Estimates, from a fitted model

For each compound: ML-estimated static dielectric constant ε_s; ML-estimated band gap [electron volts]
BaBrCl: 8 6.85
Pr2MnZnO6: 23 2.02
VAlTe$_2$: 12 0.92
Cr$_2$Bi$_2$O$_9$: 22 1.93
Co$_2$Re$_3$O$_8$ (P6$_3$mc, #186): 13 1.51
Co2PtO4: 10 1.85
CaGeN$_2$ (Pna2$_1$, #33): 14 3.72
HoTiNbO6: 26 3.66